Estimates, from a fitted model

Columns: ML-estimated volume modulus [GPa]; ML-estimated atomic volume [Å³]; ML-estimated thermal conductivity [W/(cm K)]; ML-estimated shear modulus [GPa]
Nd(GaS2)3 is 58, 21.5, 0.011, 27.5
Li2TiVO5 is 99, 10.23, 0.025, 57
Ca0.873Sr0.097Ti0.52Si1.5O5 is 124, 11.94, 0.027, 62
TiGe is 135, 16.14, 0.078, 77
Ho2BaAl2O7 is 164, 12.11, 0.029, 96
IrN2 is 351, 9.09, 1.0, 217
Zn0.6Mn0.4O is 137, 11.72, 0.076, 47.6
Cs2Re2Te5 is 16.8, 36.6, 0.0069, 8.0